Machine-learning estimates, not calculations

C2/m Ga4GeO8(001) on P4/nmm PrOI(001); ML-estimated r2SCAN+rVV10; work of separation 0.33 J/m²
film of scandium monotelluride (10-10) [P63/mmc] on magnesium iodide (0001) [P-3m1]; ML-estimated r2SCAN+rVV10 (remark: this method failed a lab check: work of separation); work of separation 0.17 J/m²
film of aluminum(111) [Fm-3m] on PrMg(110) [Pm-3m]; ML-estimated r2SCAN+rVV10; work of separation 1.95 J/m²
film of tantalum nitride (10-10) [P-6m2] on InGaP2(100) [P-4m2] [zincblende (110)]; ML-estimated r2SCAN+rVV10 (remark: this method failed a lab check: work of separation); work of separation 0.61 J/m²
film of silicon(110) [Fd-3m] on lanthanum tantalate (100) [P21/c]; ML-estimated r2SCAN+rVV10; work of separation 1.26 J/m²
P63/mmc Os(10-10) on P63mc ZnO(10-10); ML-estimated r2SCAN+rVV10 (remark: this method failed a lab check: work of separation); work of separation 2.29 J/m²
film of molybdenum dioxide (100) [P21/c] on copper(110) [Fm-3m]; ML-estimated r2SCAN+rVV10; work of separation 1.56 J/m²
film of diyttrium carbide (0001) [R-3m] on neodymium nitride (100) [Fm-3m]; ML-estimated r2SCAN+rVV10 (remark: this method failed a lab check: work of separation); work of separation 1.44 J/m²
Fm-3m NiO(100) on Fm-3m LiI(100); ML-estimated r2SCAN+rVV10; work of separation 0.41 J/m²
I4/mmm Ca4As2O(001) on P63mc BeO(11-20); ML-estimated r2SCAN+rVV10; work of separation 0.51 J/m²
film of strontium disulfide (001) [I4/mcm] on aluminum antimonide (110) [F-43m]; ML-estimated r2SCAN+rVV10; work of separation 1.73 J/m²
P63/mmc SrAgP(10-12) on Pbcn AlTaO4(001); ML-estimated r2SCAN+rVV10; work of separation 1.2 J/m²